Estimates for ideal, clean interfaces

## interface between Y(0001) and TaN-terminated tungsten carbide-structured TaN(10−11)
ML-predicted r²SCAN+rVV10 results
remark: this method has passed no lab check, and failed one on pairs that react
W<sub>sep</sub>: 3.6 J/m²

## interface between CuZn(110) and B-terminated MgB<sub>2</sub>(0001)
ML-predicted r²SCAN+rVV10 results
remark: this method has passed no lab check, and failed one on pairs that react
W<sub>sep</sub>: 3.5 J/m²